{"formula": "CaAgP (calcium silver phosphide)", "sg": "Pnma, No. 62", "xc": "ML-r2SCAN", "Young's modulus [GPa]": 110}